Compound & Symmetry & Case & Method & Remark & Result \\
\hline
CeLi8Se4O2 & Cm, monoclinic & - & ML-r2SCAN & - & modulus of rigidity (G) 24.9 GPa \\
MnPd(101)/ZnGeAs2(101) Schottky contact & - & - & ML-r²SCAN+rVV10 with HSE06 band edges & this method failed a lab check & n-type Schottky barrier height 0.73 eV \\
CsAl2TaS6 & P-62m & - & ML-r2SCAN & - & estimated bandgap energy 1.45 eV \\
Sc2GeSe5 & P2_1/c, monoclinic & - & ML-HSE06 & - & estimated bandgap energy 1.85 eV \\
CaS(100) with a Bi2Se3(0001) overlayer & - & - & ML-r²SCAN+rVV10 with HSE06 band edges & - & valence band offset ΔEv (positive if lower in CaS) -0.20 eV \\
glassy ZrO2-Nb2O5 (molar ratio 86.4:13.6) & - & - & ML-r²SCAN+rVV10 & a learned potential made the glass & E 126 GPa \\
amorphous Al60Y20Sc13Si7 oxide & - & - & ML-r2SCAN & a learned potential made the glass & energy of formation (E_form) -3.32 eV atom⁻¹ \\
nickel tantalum oxide (Ni4Ta2O9) & P-62c, hexagonal & - & ML-r²SCAN+U and HSE06 & - & electronic dielectric constant 4.54 \\
barium iron protactinium oxide (BaFePaO5) & C2/c, monoclinic & - & ML-r²SCAN+U & - & estimated bandgap energy 2.87 eV \\
glassy Se49Si34Ge17 & - & - & ML-r²SCAN+rVV10 & a learned potential made the glass & formation energy relative to the pure elements -0.20 eV atom⁻¹ \\
Al5As3Se3 & Cm & - & ML-HSE06 & - & electronic dielectric constant 6.72 \\
indium aluminum arsenide (InAl2As3) & I4_132, cubic & - & ML-r2SCAN & - & CBM effective mass 0.235 m_e \\
manganese & Im-3m, cubic & isolated Fe impurity & ML-r2SCAN & - & solution energy referenced to the solute's elemental chemical potential -0.02 eV \\
glassy S38Si36Pb26 & - & - & ML-r²SCAN with HSE06's shift & a learned potential made the glass; this method failed a lab check & estimated band gap energy by the Tauc method 1.19 eV \\
β-(In0.125Ga0.875)2O3/β-AlGaO3 heterojunction, coherently strained to (001)-oriented β-Al0.75Ga1.25O3 & - & - & an ML model of a dielectric-dependent hybrid + spin-orbit coupling & this method failed a lab check & valence band offset ΔEv (positive if lower in β-AlGaO3) 0.18 eV \\
rubidium molybdenum oxide (Rb7Mo3O13) & P-1, triclinic & (011) surface & ML-r²SCAN+U & - & valence band maximum below the vacuum level 4.78 eV \\
ordered KZr0.5Ti0.5ScO4 & P2_1, monoclinic & - & ML-r2SCAN & - & formation enthalpy -3.31 eV atom⁻¹ \\
NiAs2 in contact with Si(111) & - & - & ML-r2SCAN & - & interface energy E_int 0.68 J m-2 \\
Al(100)/CaO(100) Schottky contact & - & - & ML-r²SCAN+rVV10 with HSE06 band edges & this method failed a lab check & n-type Schottky barrier height 1.71 eV \\
potassium calcium fluoride (K6CaF8) & P2_1, monoclinic & - & ML-r²SCAN, quasi-harmonic to first order & - & αV/3 at 300 K (r2SCAN) 28.4 10⁻⁶/K \\
Pb(001) bonded to ZrN(110) & - & - & ML-r²SCAN+rVV10 & this method failed a lab check & reversible work per unit area to separate the interface into two free surfaces 1.71 J m-2 \\
sodium silver lithium chloride (Na4AgLiCl8) & P-3, trigonal & - & ML-r²SCAN+U+rVV10 & - & CBM effective mass 5.2 m_e \\
Sr4SeH8O7 & P3m1, trigonal & - & ML-HSE06 & - & estimated bandgap energy 4.22 eV \\
OsRhAl intermetallic & Pnma, orthorhombic & (201) surface & ML-r2SCAN & - & workfunction 4.82 eV \\